{"formula": "P-6m2 MoP(0001) on P42/nmc HfO2(100), fit 4", "xc": "ML-r2SCAN+rVV10 with HSE06 band edges", "remark": "this method failed a lab check", "n-type Schottky barrier [eV]": 2.02}
{"formula": "C15 PrMg2(100)/trigonal Mg4Ta2O9(0001) interface", "xc": "ML-r2SCAN+rVV10 with HSE06 band edges", "remark": "this method failed a lab check; 4f levels left out", "n-type Schottky barrier [eV]": 0.88}
{"formula": "NaCl-type ErAs(100)/α-SnWO4(100) interface", "xc": "ML-r2SCAN+rVV10 with HSE06 band edges", "remark": "this method failed a lab check; 4f levels left out", "n-type Schottky barrier [eV]": 0.17}
{"formula": "Im-3m Mo(110) on P-4m2 AlGaAs2(112) [zincblende (110)], fit 3", "xc": "ML-r2SCAN+rVV10 with HSE06 band edges", "remark": "this method failed a lab check", "n-type Schottky barrier [eV]": 0.63}
{"formula": "cubic TaN(100)/cubic Ca3SnO(100) interface", "xc": "ML-r2SCAN+rVV10 with HSE06 band edges", "remark": "this method failed a lab check", "n-type Schottky barrier [eV]": 0.77}
{"formula": "Pm-3n Nb3Sn(100) on P-3m1 ZrS2(0001)", "xc": "ML-r2SCAN+rVV10 with HSE06 band edges", "remark": "this method failed a lab check", "n-type Schottky barrier [eV]": 0.28}
{"formula": "cubic LuMg(111)/tetragonal LaOF(001) interface", "xc": "ML-r2SCAN+rVV10 with HSE06 band edges", "remark": "this method failed a lab check", "n-type Schottky barrier [eV]": 1.90}
{"formula": "Fm-3m LaSb(100) on F-43m GaSb(110), fit 2", "xc": "ML-r2SCAN+rVV10 with HSE06 band edges", "remark": "this method failed a lab check", "n-type Schottky barrier [eV]": 0.55}
{"formula": "cubic TmAu(110)/cubic K2O(111) interface", "xc": "ML-r2SCAN+rVV10 with HSE06 band edges", "remark": "this method failed a lab check; 4f levels left out", "n-type Schottky barrier [eV]": 1.95}
{"formula": "cubic FeCo(110)/cubic RbBr(100) interface", "xc": "ML-r2SCAN+rVV10 with HSE06 band edges", "remark": "this method failed a lab check", "n-type Schottky barrier [eV]": 1.78}
{"formula": "hexagonal Dy(10-10)/zircon-type YVO4(110) interface", "xc": "ML-r2SCAN+rVV10 with HSE06 band edges", "remark": "this method failed a lab check; 4f levels left out", "n-type Schottky barrier [eV]": 0.31}
{"formula": "cubic LaNi2(110)/perovskite SrBiO3(010) interface", "xc": "ML-r2SCAN+rVV10 with HSE06 band edges", "remark": "this method failed a lab check", "n-type Schottky barrier [eV]": -0.20}
{"formula": "α2-Ti3Al(0001)/cubic C(100) interface", "xc": "ML-r2SCAN+rVV10 with HSE06 band edges", "remark": "this method failed a lab check", "n-type Schottky barrier [eV]": 4.06}
{"formula": "cubic ScSe(100)/tetragonal Na2HgO2(001) interface", "xc": "ML-r2SCAN+rVV10 with HSE06 band edges", "remark": "this method failed a lab check", "n-type Schottky barrier [eV]": 1.02}
{"formula": "hexagonal Ta2AlC(0001)/cubic SiGe(110) interface", "xc": "ML-r2SCAN+rVV10 with HSE06 band edges", "remark": "this method failed a lab check", "n-type Schottky barrier [eV]": 0.57}
{"formula": "body-centered tetragonal In(101)/cubic BaSe(100) interface", "xc": "ML-r2SCAN+rVV10 with HSE06 band edges", "remark": "this method failed a lab check", "n-type Schottky barrier [eV]": 0.72}